Estimates from a network trained on simulations for possibly hypothetical materials (not simulated directly).

With ML-r2SCAN, we obtain for NaBa3YO6 [R-3c] a mean electron effective mass of 2.8 m_e.

With ML-r²SCAN+rVV10 on a learned potential's paths, we obtain for migration of the Te vacancy in monoclinic P3 Pt1 Te4 Y8 [Pm] (path: the easiest) a migration barrier of 1.98 eV.

With ML-r2SCAN, we obtain for triclinic H6 Li1 Mg1 Rh1 [P-1] a shear modulus of 28.0 GPa.

With ML-r²SCAN+rVV10, we obtain for non-crystalline Si₂₄.₈Ba₆.₄Zr₄.₃O₆₄.₅ (remark: a learned potential made the glass) a formation energy of -3.14 eV/atom.

With ML-r²SCAN+rVV10, we obtain for monoclinic Rb2 Se4 Sn1 Zn2 [C2/m] a mean electron effective mass of 0.40 m_e.

With ML-r²SCAN+rVV10, we obtain for monoclinic As2 Ba2 Pd1 [C2/m] a shear modulus of 26.2 GPa.

With ML-r²SCAN+U, we obtain for a (110) slab of tetragonal Fe1 O4 Sr1 [I4₁/a] (from the bulk band edges) an ionization energy of 6.26 eV.

Calculations on hexagonal C1 Fe4 Tb1 [P6/mmm] with ML-r2SCAN (remark: 4f levels left out) yield an estimated band gap of 0.00 eV.